According to ML-r2SCAN+rVV10, the TiSe$_2$/1L WSi$_2$N$_4$ junction has a unrelaxed work of separation of 0.29 J/m². At the ML-r2SCAN+rVV10 level, the Td-MoTe$_2$/1L MoSSe (Se side down) junction shows a unrelaxed work of separation of 0.27 J/m². At the ML-r2SCAN+rVV10 level, the TaC(100)/1L WSi$_2$N$_4$ junction shows a unrelaxed work of separation of 0.44 J/m². According to ML-r2SCAN+rVV10, the HfSiS/1L PdSe$_2$ junction has a unrelaxed work of separation of 0.27 J/m². According to ML-r2SCAN+rVV10, the Fe(110)/1L WSe$_2$ junction has a unrelaxed work of separation of 1.19 J/m². According to ML-r2SCAN+rVV10, the Mg(0001)/1L PtTe$_2$ junction has a unrelaxed work of separation of 0.70 J/m². At the ML-r2SCAN+rVV10 level, the Pd(111)/1L GeS junction shows a unrelaxed work of separation of 2.32 J/m². According to ML-r2SCAN+rVV10, the VTe$_2$/1L ZrS$_2$ junction has a unrelaxed work of separation of 0.28 J/m². According to ML-r2SCAN+rVV10, the Ag(100)/1L HfS$_2$ junction has a unrelaxed work of separation of 0.78 J/m². At the ML-r2SCAN+rVV10 level, the RuO$_2$(110)/1L PdS$_2$ junction shows a unrelaxed work of separation of 0.50 J/m². According to ML-r2SCAN+rVV10, the RuO$_2$(110)/1L phosphorene junction has a unrelaxed work of separation of 2.14 J/m². According to ML-r2SCAN+rVV10, the Cd(0001)/1L InSe junction has a unrelaxed work of separation of 0.37 J/m². According to ML-r2SCAN+rVV10, the VS$_2$/1L ZrS$_3$ junction has a unrelaxed work of separation of 0.29 J/m². At the ML-r2SCAN+rVV10 level, the W(100)/1L WSi$_2$N$_4$ junction shows a unrelaxed work of separation of 1.07 J/m². At the ML-r2SCAN+rVV10 level, the Ni(100)/1L MoSe$_2$ junction shows a unrelaxed work of separation of 1.44 J/m². According to ML-r2SCAN+rVV10, the Sb(01$\bar{1}$2)/1L InSe junction has a unrelaxed work of separation of 0.30 J/m². At the ML-r2SCAN+rVV10 level, the Rh(100)/1L ZrS$_2$ junction shows a unrelaxed work of separation of 2.31 J/m². According to ML-r2SCAN+rVV10, the Ni(100)/1L WSi$_2$N$_4$ junction has a unrelaxed work of separation of 0.78 J/m². At the ML-r2SCAN+rVV10 level, the In(001)/1L PtSe$_2$ junction shows a unrelaxed work of separation of 0.51 J/m². At the ML-r2SCAN+rVV10 level, the Sc(10$\bar{1}$0)/1L MoSSe (S side down) junction shows a unrelaxed work of separation of 4.03 J/m². At the ML-r2SCAN+rVV10 level, the NbS$_2$/1L WS$_2$ junction shows a unrelaxed work of separation of 0.32 J/m². At the ML-r2SCAN+rVV10 level, monolayer HfS2 on RhTe2 shows a unrelaxed work of separation of 0.26 J/m². According to ML-r2SCAN+rVV10, monolayer Sb2Te3 on TaC(100) has a unrelaxed work of separation of 0.75 J/m². According to ML-r2SCAN+rVV10, the CoSi$_2$(111)/1L α-In$_2$Se$_3$ (octahedral In down) junction has a unrelaxed work of separation of 1.21 J/m². At the ML-r2SCAN+rVV10 level, the ZrSiSe/1L GaS junction shows a unrelaxed work of separation of 0.25 J/m². At the ML-r2SCAN+rVV10 level, the Ca$_2$N/1L antimonene junction shows a unrelaxed work of separation of 1.77 J/m². According to ML-r2SCAN+rVV10, the Rh(100)/1L α-In$_2$Se$_3$ (tetrahedral In down) junction has a unrelaxed work of separation of 3.16 J/m². At the ML-r2SCAN+rVV10 level, the Au(100)/1L WSSe (S side down) junction shows a unrelaxed work of separation of 0.69 J/m². According to ML-r2SCAN+rVV10, the 1T-TaS$_2$/1L α-In$_2$Se$_3$ (octahedral In down) junction has a unrelaxed work of separation of 0.26 J/m². At the ML-r2SCAN+rVV10 level, monolayer PdS2 on Ir(110) shows a unrelaxed work of separation of 2.65 J/m². According to ML-r2SCAN+rVV10, the Pb(100)/1L SnSe junction has a unrelaxed work of separation of 0.48 J/m². At the ML-r2SCAN+rVV10 level, the CoSi$_2$(111)/1L SnS$_2$ junction shows a unrelaxed work of separation of 0.90 J/m².